V2Ta2C3 (R-3m) by ML-r²SCAN → predicted band gap 0.00 eV
amorphous Zr0.7Al0.3O1.35N0.34 on 4H-SiC by ML-r2SCAN with hybrid band edges (remark: a learned potential made the glass; this method failed a lab check) → conduction band offset (CBO, Zr0.7Al0.3O1.35N0.34 relative to 4H-SiC) 0.09 eV